* Ca(111)/CsF(100) interface, fit 2: ML-r2SCAN+rVV10 with HSE06 band edges (remark: this method failed a lab check) electron barrier 0.5 eV
* BaZnMgAs2 (Cmc21): ML-HSE06 electronic permittivity 9
* TaBO4(100) deposited on Ag2GeO3(001): ML-r2SCAN+rVV10 (remark: this method failed a lab check) work of separation 1.5 J/m²
* monoclinic BaCuAlTe3 (P21/m, No. 11), at 300 K: ML-r2SCAN+rVV10 isotopically pure lattice thermal conductivity 1.3 W/(m K)